# Surrogate-model predictions for known or invented materials (not simulated directly)

With ML-HSE, we obtain for Ca on Bi's site in LaBi3Se6 in P21/m (remark: further charges may be stable) an ε(+/0) − E_v of 0.12 eV.
Calculations on the (111) surface of TiAl2Si in I-4m2 with ML-r²SCAN yield a workfunction of 4.22 eV.
With ML-r2SCAN+rVV10, we obtain for the hexagonal AuSn(10-11)/rhombohedral NaYS2(0001) interface (remark: this method failed a lab check) a work of separation W_sep of 0.67 J/m².
Calculations on the (100) surface plane of Y2Pt3AuSn4 in P-4m2 with ML-r²SCAN yield a workfunction of 4.31 eV.
With ML-HSE, we obtain for LaV3O9 in C2/c an E_form of -2.71 eV atom⁻¹.
Calculations on a substitutional carbon impurity at the phosphorus site in ordered Sr0.875Ca0.125ZnPF in P4/nmm (in the growth limit that most favours this defect) with ML-r2SCAN with HSE06 band edges (remark: further charges may be stable) yield a formation energy (E_F = E_g/2) of 2.34 eV.
With ML-r2SCAN+rVV10, we obtain for bilayer TiOBr (remark: this method failed a lab check) an ideal work of separation of 0.232 J/m².
Calculations on the (111) surface plane of Co7Pt9 in I4/mmm with ML-r²SCAN yield a workfunction of 4.85 eV.
Calculations on the (110) surface of CaZnF4 in Cmc21 with ML-r²SCAN yield a surface energy per unit area of 0.58 J/m².
With ML-r2SCANh, we obtain for Zn5Cd2Te5S2 in F-43m an ε(0) of 9.9.
With ML-r2SCAN+rVV10, we obtain for LaSbS2Br2 in P-1 an effective hole mass of 2.75 mₑ.
Calculations on AuPO4 in C2/c with ML-r²SCAN yield an ion-clamped dielectric constant (r²SCAN) of 3.73.
With ML-r2SCAN+rVV10, we obtain for the (110) surface plane of NaPO3 in Immm an ionisation energy of 7.06 eV.
Calculations on Fm-3m LiF(100) on Cmcm CrB(021) with ML-r2SCAN+rVV10 (remark: this method failed a lab check) yield a work of separation W_sep of 0.76 J/m².
Calculations on GaAs0.3125Sb0.6875/In0.6875Al0.125Ga0.1875As on In0.375Al0.625As(001) with ML-HSE06 with spin–orbit coupling (remark: this method failed a lab check) yield a band offset CBM(In0.6875Al0.125Ga0.1875As) − CBM(GaAs0.3125Sb0.6875) of -0.58 eV.
Calculations on ordered Mg21Ta4Al3.5Ga0.5Rh3 in P4/mmm with ML-r²SCAN yield a plasma frequency of 2.57 eV.